Values estimated by a neural network for real and hypothetical materials (not simulated directly):

Calculations on Li on Zn's site in Zn2SnS4 (I-4) with an ML model of the study of a defect (r²SCAN, against HSE06's band edges, with one trapped carrier's self-interaction removed) (remark: further charges may be stable) yield an E_form (mid-gap Fermi level, growth conditions favoring the defect) of 0.4 eV.

Calculations on the tin self-interstitial in Sr2SnS4 (Pnma, orthorhombic) (at the chemical potential limit most favorable to the defect) with ML-r²SCAN with HSE06 band edges (remark: further charges may be stable) yield a formation energy for EF in the middle of the band gap of 1.8 eV.

With an ML model of the study of a defect (r²SCAN, against HSE06's band edges), we obtain for an iron interstitial in GaN (P63mc, hexagonal) (remark: further charges may be stable) an E_form (mid-gap Fermi level, growth conditions favoring the defect) of 5.0 eV.

Calculations on a bismuth-on-fluorine antisite defect in Ra2BiF (P21/c, monoclinic) (at the chemical potential limit most favorable to the defect) with ML-r²SCAN+rVV10 with HSE06 band edges (remark: further charges may be stable) yield a formation energy for EF in the middle of the band gap of 2.1 eV.

Calculations on interstitial H in ZnSe (F-43m) with an ML model of the study of a defect (r²SCAN, against HSE06's band edges) (remark: further charges may be stable) yield an E_form (mid-gap Fermi level, growth conditions favoring the defect) of 2.1 eV.

With an ML model of the study of a defect (r²SCAN, against HSE06's band edges), we obtain for indium replacing cadmium in Cd4OS3 (Pmn21, orthorhombic) (remark: further charges may be stable) an E_form (mid-gap Fermi level, growth conditions favoring the defect) of -0.2 eV.

Calculations on Cd on Ag's site in AgAlS2 (I-42d) (in the growth that favours it most) with ML-r²SCAN with HSE06 band edges (remark: further charges may be stable) yield a formation energy for EF in the middle of the band gap of 0.5 eV.

With ML-r²SCAN+rVV10 with HSE06 band edges, we obtain for a vacant tellurium site in Bi2Te3 (R-3m, rhombohedral) (at the chemical potential limit most favorable to the defect) (remark: further charges may be stable) a formation energy for EF in the middle of the band gap of 1.2 eV.

With an ML model of the study of a defect (r²SCAN+rVV10, against HSE06's band edges), we obtain for fluorine replacing oxygen in In2AsO4I (P-1, triclinic) (remark: further charges may be stable) an E_form (mid-gap Fermi level, growth conditions favoring the defect) of 0.2 eV.

Calculations on a vacant potassium site in K7O2Cl3 (I4/mmm, tetragonal) (at the chemical potential limit most favorable to the defect) with ML-r²SCAN with HSE06 band edges (remark: further charges may be stable) yield a formation energy for EF in the middle of the band gap of 0.4 eV.

With ML-r²SCAN with HSE06 band edges, we obtain for a vacant sulfur site in Ag2Al2Se3S (C2, monoclinic) (at the chemical potential limit most favorable to the defect) (remark: further charges may be stable) a formation energy for EF in the middle of the band gap of 1.8 eV.

With an ML model of the study of a defect (r²SCAN+rVV10, against HSE06's band edges), we obtain for Nb on V's site in V2O5 (C2/m) (remark: further charges may be stable) an E_form (mid-gap Fermi level, growth conditions favoring the defect) of 1.0 eV.

With ML-r²SCAN with HSE06 band edges, we obtain for sodium replacing radium in RaZn2(CO3)2F2 (Cmcm, orthorhombic) (at the chemical potential limit most favorable to the defect) (remark: further charges may be stable) a formation energy for EF in the middle of the band gap of -0.2 eV.

With an ML model of the study of a defect (r²SCAN+rVV10, against HSE06's band edges), we obtain for erbium replacing magnesium in MgTe (P63/mmc, hexagonal) (remark: further charges may be stable) an E_form (mid-gap Fermi level, growth conditions favoring the defect) of -0.6 eV.

Calculations on F on O's site in Sr2TiO3F2 (P4/nmm) (in the growth that favours it most) with ML-r²SCAN with HSE06 band edges (remark: further charges may be stable) yield a formation energy for EF in the middle of the band gap of -0.8 eV.

Calculations on a hydrogen interstitial in CsPuSbO6 (Imma, orthorhombic) (at the chemical potential limit most favorable to the defect) with ML-r²SCAN with HSE06 band edges (remark: further charges may be stable) yield a formation energy for EF in the middle of the band gap of -0.2 eV.

Calculations on Te vacancy in Cd2TeSe (Cm) (in the growth that favours it most) with ML-r²SCAN+rVV10 with HSE06 band edges (remark: further charges may be stable) yield a formation energy for EF in the middle of the band gap of 1.5 eV.

With ML-r²SCAN+rVV10 with HSE06 band edges, we obtain for nitrogen replacing sulfur in GeS (Pnma, orthorhombic) (at the chemical potential limit most favorable to the defect) (remark: further charges may be stable) a formation energy for EF in the middle of the band gap of 1.7 eV.

With ML-r²SCAN with HSE06 band edges, we obtain for a vacant barium site in BaSi6N8 (Imm2, orthorhombic) (at the chemical potential limit most favorable to the defect) (remark: further charges may be stable) a formation energy for EF in the middle of the band gap of 3.8 eV.

With an ML model of the study of a defect (r²SCAN+rVV10, against HSE06's band edges, with one trapped carrier's self-interaction removed), we obtain for Pt on Mg's site in MgCdSiS4 (I-4) (remark: further charges may be stable) an E_form (mid-gap Fermi level, growth conditions favoring the defect) of 1.6 eV.

With ML-r²SCAN with HSE06 band edges, we obtain for magnesium replacing gallium in feldspar-type SrGa2Si2O8 (at the chemical potential limit most favorable to the defect) (remark: further charges may be stable) a formation energy for EF in the middle of the band gap of 0.8 eV.

With ML-r²SCAN+rVV10 with HSE06 band edges, we obtain for nitrogen replacing arsenic in LaAs2 (P21/c, monoclinic) (at the chemical potential limit most favorable to the defect) (remark: further charges may be stable) a formation energy for EF in the middle of the band gap of 2.5 eV.

Calculations on a bismuth-on-oxygen antisite defect in Bi2O3 (C2/m, monoclinic) (at the chemical potential limit most favorable to the defect) with ML-r²SCAN+rVV10 with HSE06 band edges (remark: further charges may be stable) yield a formation energy for EF in the middle of the band gap of 1.9 eV.

With ML-r²SCAN with HSE06 band edges, we obtain for the oxygen self-interstitial in AgNbO3 (R-3, rhombohedral) (at the chemical potential limit most favorable to the defect) (remark: further charges may be stable) a formation energy for EF in the middle of the band gap of 1.5 eV.